# Surrogate-model predictions for real and hypothetical materials

| compound | space group | case | functional | remark | result |
|---|---|---|---|---|---|
| (Ba,Sr)O_x-inserted amorphous SiO2/HfO2 (inserted cations: 50% Ba, 50% Sr) | - | - | ML-r²SCAN | a learned potential made the glass; this method failed a lab check; the HfO2 is largely crystalline | threshold voltage shift -1.289 V |
| C16H20NiMo6N6O22 | P-1 | - | ML-r2SCAN+rVV10 | - | CBM effective mass 5.9 m₀ |
| ordered Hg0.25Zn0.75Te | Pm | (001) facet | ML-r2SCAN+rVV10 | - | surface energy per unit area 0.36 J/m^2 |
| Cu2Mo4O13 | P-1 | - | ML-r²SCAN | - | incompressibility 48.1 GPa |
| Ta3V7Si6 | Cm | V and Si on each other's sites, charge: 0 | ML-r²SCAN | - | swap energy ΔE_swap for two nearby atoms 2.05 eV |
| ordered HgTe0.5Se0.5 | R3m | - | ML-r2SCAN+rVV10 | - | predicted energy band gap 0.00 eV |
| Rb2SbH | I4mm | - | ML-r²SCAN | - | hole effective mass m_p* 1.81 m₀ |
| Al2Si | P63/mmc | - | ML-r²SCAN | - | formation energy from the elements 0.18 eV/atom |
| ScRhCo4Al2 | P4/mmm | - | ML-r²SCAN | - | incompressibility 162 GPa |
| crystalline V3ZrN4 on ZrO2 | - | - | ML-r²SCAN | a learned potential made the glass | unrelaxed W_sep 2.11 J/m^2 |
| BaTlNi4O7 | Cc | - | ML-r2SCAN+U | - | CBM effective mass 5.6 m₀ |
| ThAsRh | P21/m | - | ML-r²SCAN | - | rigidity modulus 45.8 GPa |
| amorphous Si0.056B0.899C0.045:H (11 at.% H, 2.201 g/cc) | - | - | ML-r2SCAN+rVV10 | a learned potential made the glass | formation energy 0.22 eV/atom |
| FeSb3(PO4)6 | R3 | - | ML-r2SCAN+U | - | high-frequency dielectric constant 2.87 |
| K2MnSn3O8 | R3m | - | ML-r2SCAN+rVV10 and HSE06 | - | static k value 8.6 |
| MgAgSeF | P4/nmm | - | ML-r2SCAN+rVV10 | - | rigidity modulus 30.0 GPa |
| NaCuPO4 | P212121 | - | ML-HSE | - | predicted energy band gap 3.94 eV |
| Cd(0001) on top of wurtzite-structured AlN(10−10) | - | - | ML-r2SCAN+rVV10 | this method failed a lab check | ideal work of separation (W_sep) 1.19 J/m^2 |
| amorphous SiS (atomic ratio Si:S = 70:30) | - | - | ML-r2SCAN+rVV10 | a learned potential made the glass | Young's modulus 60 GPa |
| monolayer SnSe2 on TaN(100) | - | - | ML-r2SCAN+rVV10 | - | unrelaxed work of adhesion 3.64 J/m^2 |
| interface of Si0.375Ge0.53125Sn0.09375 with SiGe (65.625% Ge), (110) orientation, at the in-plane lattice constant of InP | - | - | ML-HSE06 with spin–orbit coupling | this method failed a lab check | conduction band offset E_c(Si0.34375Ge0.65625) − E_c(Si0.375Ge0.53125Sn0.09375) -0.08 eV |
| Ce3AgSiS7 | P63 | - | ML-r²SCAN | - | hole effective mass m_p* 15.0 m₀ |
| Zr5Co2Al2 | P212121 | - | ML-r²SCAN | - | predicted energy band gap 0.00 eV |
| tetragonal InGaP2(001) [zincblende (100)] grown on cubic MgSe(100) | - | - | ML-r2SCAN+rVV10 with HSE06 band edges | - | valence band offset E_v(InGaP2) − E_v(MgSe) 0.89 eV |